Properties predicted by machine learning.

Task: estimate the ML-r2SCAN+rVV10 result for AgMg (110) in contact with Sr-ended SrHfO$_3$ (010) (remark: this method failed a lab check).
Answer: ideal work of separation 0.85 J/m2

Task: estimate the ML-r2SCAN+rVV10 result for V$_3$Ni$_5$Sb$_5$ (C2) (remark: without LO-TO splitting).
Answer: highest optical phonon frequency at Γ 294 1/cm